{"formula": "CrVO4", "sg": "Pmn21", "case": "interstitial Cr, in the growth that favours it most", "xc": "ML-r2SCAN with HSE06 band edges", "remark": "further charges may be stable", "E_form (EF at midgap) [eV]": 0.70}
{"formula": "P63/mmc Ta2GaC(0001) on C2/c SrAl4O7(100)", "xc": "ML-r2SCAN+rVV10 with HSE06 band edges", "remark": "this method failed a lab check", "barrier height ΦBn [eV]": 1.31}